# ML estimates for possibly hypothetical materials

Ga$_{0.3125}$In$_{0.6875}$P/In$_{0.3125}$Ga$_{0.6875}$As$_{0.9375}$P$_{0.0625}$ interface, (110) orientation, at the in-plane lattice constant of MgSe / ML-HSE06 + SOC (remark: this method failed a lab check) / conduction band offset ΔE$_{c}$ (positive if lower in the first layer): -0.3 eV
Mg1 S8 Te1 Zn8 [#162] / ML-r2SCAN meta-GGA / r2SCAN electronic dielectric constant: 6.0
tetragonal WSi$_{2}$(001)/half-Heusler ZrCoBi(100) Schottky contact / ML-r2SCAN+rVV10 with HSE06 band edges (remark: this method failed a lab check) / n-type barrier height: 0.4 eV
Co1 Cu6 Pd1 [#139] / ML-r2SCAN meta-GGA / B$_{0}$: 169 GPa
Ba1 O3 Ta1 [#221], O$_\text{i}$ diffusion, path: the easiest / ML-r2SCAN on a learned potential's paths / migration barrier E$_{m}$: 0.7 eV
BaW2TeO9 [P21], La on Ba's site, in the growth that favours it most / ML-r2SCAN with HSE06 band edges (remark: further charges may be stable) / defect formation energy with E$_{F}$ halfway between the VBM and CBM: 0.2 eV
C₂H₂AgN₇O₄ (012) surface [P2₁2₁2₁] / ML-r2SCAN meta-GGA / ionization potential: 6.3 eV
HfO$_{2}$/NbRe interface / ML-r2SCAN meta-GGA (remark: a learned potential made the glass) / unrelaxed W$_{ad}$: 3.1 J/m²
amorphous S-Sb (34 at.% Sb, balance S) / an ML model of a learned potential / density: 3.9 g/cm³
As1 Cu1 Nb1 O3 Sr2 [#129] / ML-r2SCAN meta-GGA (remark: without LO-TO splitting) / maximum zone-center phonon frequency (no LO-TO splitting): 690 cm⁻¹
Zn$_{0.6875}$Mg$_{0.3125}$S$_{0.625}$Te$_{0.375}$/AlP$_{0.75}$As$_{0.25}$ interface, (001) orientation, at the in-plane lattice constant of AlP / ML-HSE06 + SOC (remark: this method failed a lab check) / valence band offset ΔE$_{v}$ (positive if lower in the second layer): 0.4 eV
amorphous Si81K14Sr5 oxide / ML-r2SCAN+rVV10 (remark: a learned potential made the glass) / formation energy per atom: -3.0 eV atom⁻¹
amorphous Al0.6As0.4O1.9 on GaN / ML-r2SCAN with hybrid band edges (remark: a learned potential made the glass; this method failed a lab check) / conduction band offset (insulator relative to the semiconductor): 2.1 eV
Cu4 Ge1 Ir2 O12 Si2 [#40] / ML-r2SCAN meta-GGA (remark: without LO-TO splitting) / maximum zone-center phonon frequency (no LO-TO splitting): 982 cm⁻¹
F10 K1 Y3 [#225], F self-interstitial / ML-HSE06 hybrid DFT (remark: further charges may be stable) / acceptor level (0/1−) above E$_{v}$: 1.8 eV
Bi1 Ge1 K1(11$\bar{2}$3) slab [#194] / ML-r2SCAN+rVV10 / ionization potential: 3.4 eV
PbTiO$_{3}$/BaGe$_{0.25}$Zr$_{0.75}$O$_{3}$ interface, (001) orientation, at the in-plane lattice constant of LaInO$_{3}$ / an ML model of a dielectric-dependent hybrid + SOC (remark: this method failed a lab check) / valence band offset ΔE$_{v}$ (positive if lower in the second layer): 1.3 eV
Al$_{2}$O$_{3}$/W$_{3}$Lu interface / ML-r2SCAN meta-GGA (remark: a learned potential made the glass) / unrelaxed W$_{ad}$: 3.1 J/m²
Pa2TaNbO10 [C2/c] / ML-HSE06 hybrid DFT / static dielectric constant κ: 34
Sr-ended cubic perovskite-structured SrVO$_{3}$(001)–Nb(110) interface / ML-r2SCAN+rVV10 (remark: this method failed a lab check) / work of separation: 1.5 J/m²
Ba6 Cu5 Ge4 Li5 Mg1 S24 Si2 [#1], neutral Ge vacancy, Ge-rich growth conditions / ML-r2SCAN meta-GGA / ΔE$_{f}$: 2.7 eV
Ir1 Li3 Pt4(11$\bar{2}$0) slab [#156] / ML-r2SCAN meta-GGA / work function Φ: 4.2 eV
C15 YNi$_{2}$(111)/monoclinic TaON(100) interface / ML-r2SCAN+rVV10 (remark: this method failed a lab check) / work of separation: 2.6 J/m²
As1 In1 Pt3 [#187] / ML-HSE06 hybrid DFT / estimated energy gap: 0.0 eV
MoS$_{2}$ monolayer contacted by Ni(110) / ML-r2SCAN+rVV10 / work per unit area to rigidly separate the interface: 1.7 J/m²
Br in Mo at 400 K / ML-r2SCAN meta-GGA / free energy of grain boundary segregation: -1.8 eV
Be4 Mg1 S4 Se1 [#160], temperature: 300 / ML-r2SCAN meta-GGA / lattice contribution to the thermal conductivity at 300 K (directional average, single isotope per element, r2SCAN + BTE): 38 W/m-K
Ge2 Mg1 Sr1 [#141] / ML-r2SCAN meta-GGA / bulk resistivity at room temperature: 45 micro-ohm cm
Ge2 Lu1 Mn1(001) slab [#65] / ML-GGA-PBEsol / surface formation energy: 1.5 J/m²
Cd4 Se3 Si2 Te4 [#173], Te vacancy / ML-DD-RSH-CAM (remark: further charges may be stable) / acceptor level (0/1−) above E$_{v}$: 1.8 eV
Cs1 F6 Mn1 Rb1(112) slab [#140], from the bulk band edges / ML-HSE06 hybrid DFT / ionization potential: 9.5 eV
orthorhombic InPO$_{4}$(010) on TiO$_{2}$(101) [P4$_{2}$/mnm] / ML-r2SCAN+rVV10 with HSE06 band edges / valence band offset ΔE$_{v}$ (positive if lower in the substrate): -1.2 eV